Estimated by a model fitted to DFT

crystal & method & remark & result \\
\hline
TmTl (100) (Pm-3m) deposited on W (110) (Im-3m) & surrogate r2SCAN+rVV10 & - & separation work 3.26 J m⁻² \\
P63/mmc Co(10-10) on Fddd TiSi2(111) & surrogate r2SCAN+rVV10 & - & separation work 3.36 J m⁻² \\
Fm-3m Co(110) on P2/c MgWO4(010) & surrogate r2SCAN+rVV10 & this method failed a lab check: work of separation & separation work 0.94 J m⁻² \\
Sr$_4$P$_2$O (101) (I4/mmm) deposited on Fe$_3$Al$_2$Si$_3$ (001) (P-1) & surrogate r2SCAN+rVV10 & - & separation work 1.66 J m⁻² \\
LaZn$_5$ (10-10) (P6/mmm) deposited on Ca$_3$Ti$_2$O$_7$ (100) (Cmc2$_1$) & surrogate r2SCAN+rVV10 & this method failed a lab check: work of separation & separation work 1.13 J m⁻² \\
ZrNi$_3$ (10-10) (P6$_3$/mmc) deposited on In (001) (I4/mmm) & surrogate r2SCAN+rVV10 & - & separation work 2.91 J m⁻² \\
VTc (100) (Pm-3m) deposited on SrHfO$_3$ (010) (Pnma) & surrogate r2SCAN+rVV10 & this method failed a lab check: work of separation & separation work 3.19 J m⁻² \\
R3m NiS(02-21) on Pm-3m NiAl(110) & surrogate r2SCAN+rVV10 & - & separation work 2.02 J m⁻² \\
SrGa$_4$ (101) (I4/mmm) deposited on SrMg (100) (Pm-3m) & surrogate r2SCAN+rVV10 & - & separation work 1.88 J m⁻² \\
CuMnAs (001) (P4/nmm) deposited on CdS (100) (F-43m) & surrogate r2SCAN+rVV10 & this method failed a lab check: work of separation & separation work 1.8 J m⁻² \\
Ir (111) (Fm-3m) deposited on Li (110) (Im-3m) & surrogate r2SCAN+rVV10 & - & separation work 3.21 J m⁻² \\
K(110) on Ni2B(101) (CuAl2 structure) & surrogate r2SCAN+rVV10 & this method has passed no lab check, and failed one on pairs that react & ideal work of separation (W$_{sep}$) 1.35 J m⁻² \\